Calculated results with some random noise added

Formula & Space group & System & Theory & Remark & Result \\
\hline
α-quartz SiO2 & - & Li atom at an interstitial site beside C in place of one Si atom & approximate HSE06 & C_Si–Li_i can rearrange into a lower defect & +1/0 ionization level above the VBM 5.7 eV \\
monoclinic ZrO2 & P21/c & Ge on Zr's site next to a vacancy of O & approximate HSE06 & - & E(-1/-2) − E_VBM 4.71 eV \\
monoclinic HfO2 & - & Sr on Hf's site next to Ti on Hf's site & approximate HSE06 & - & energy of the -2/-3 transition above the valence band top 4.56 eV \\
wurtzite GaN & - & interstitial nitrogen & approximate HSE06 & - & transition level above valence band (+3/+2) -0.18 eV \\
α-Al2O3 & - & Hf on the Al site paired with Mg replacing an Al atom & approximate HSE06 & - & transition level above valence band (+1/0) 0.31 eV \\
anatase TiO2 & - & Y atom occupying a Ti site beside Y on the Ti site & approximate HSE06 & - & ε(0/-1) referenced to the valence band edge 0.65 eV \\
hafnon, HfSiO4 & - & F-on-O substitution with one Al atom in place of a host Si atom as its nearest neighbour & approximate HSE06 & Al_Si–F_O(-2) has rearranged away from the named sites; the host may rearrange around Al_Si–F_O(-2) & 0/-2 level relative to the VBM 6.39 eV \\
diamond cubic Si & Fd-3m & C replacing a Si atom paired with an extra, interstitial H atom & approximate HSE06 & - & (0/-1) level measured from the valence band maximum 0.95 eV \\